Approximate values from a learned model for possibly hypothetical materials (not simulated directly)

When the Si(111)–AuGa interface, with Sb segregation is calculated with ML-r2SCAN with HSE06 band edges (remark: this method failed a lab check), the electron injection barrier is 0.50 eV.

We ran ML-r2SCAN meta-GGA on a-Cr54B22Nb12W12 (remark: a learned potential made the glass; the modulus is about 15% above a fully relaxed glass's) and found that its Young's modulus of elasticity is 193 GPa.

We ran ML-r2SCAN meta-GGA on a neutral Ga vacancy in ScV2Ga4 (space group I4/mmm) (Ga-rich) and found that its formation energy E_f is 2.04 eV.

When non-crystalline Se58W32Sn10 is calculated with ML-r2SCAN+rVV10 (remark: a learned potential made the glass), the formation energy is -0.41 eV per atom.

We ran an ML model of a learned potential on non-crystalline Si0.91Ti0.05Ta0.04O1.32N0.46 and found that its mass density is 2.76 g/cc.

When the MgAg(110)/HgIn(01-12) interface is calculated with ML-r2SCAN+rVV10 (remark: this method failed a lab check), the work of separation W_sep is 1.40 J/m².

When La10Te19 (space group P-1) is calculated with ML-r2SCAN meta-GGA, the conduction-band effective mass is 0.43 m_0.

We ran ML-r2SCAN with HSE06's shift on non-crystalline ZnO-SnO2-In2O3-WO3 (molar ratio 74.6:13.5:3.6:8.3) (remark: a learned potential made the glass; this method failed a lab check) and found that its predicted band gap energy by the Tauc method is 2.76 eV.